{"compound": "orthorhombic Ca3SiO", "space_group": "Pnma", "system": "N_Si center, optimal growth conditions for forming the defect", "method": "ML-r2SCAN with HSE06 band edges", "remark": "further charges may be stable", "defect formation energy of the +1 charge state for E_F at the valence band edge [eV]": 2.1}